A fitted model's guesses for known or invented materials:

Task: estimate the ML-r2SCAN result for tetragonal Cl2 F4 Se1 Tl2 in I4/mmm.
Answer: hole effective mass 1.85 m_0

Task: estimate the ML-r2SCAN+rVV10 result for the (110) surface of Hf2Ni2AlSb in I-42d.
Answer: ionization potential 4.18 eV